Estimated by a model fitted to DFT

According to ML-estimated r²SCAN+rVV10, LaMg(100) (Pm-3m) deposited on CoAl(111) (Pm-3m) has an interfacial work of separation of 3.4 J/m2. According to ML-estimated r²SCAN+rVV10, TaN(10-11) (P-6m2) deposited on AlInP2(100) (P-4m2) [zincblende (110)] (remark: this method failed a lab check: work of separation) has an interfacial work of separation of 2.8 J/m2. According to ML-estimated r²SCAN+rVV10, Pd3S(111) (Cmcm) deposited on NaN3(01-12) (R-3m) (remark: this method failed a lab check: work of separation) has an interfacial work of separation of 0.7 J/m2. At the ML-estimated r²SCAN+rVV10 level, GaF3(0001) (R-3c) deposited on SiO2(101) (I-42d) shows an interfacial work of separation of 1.4 J/m2.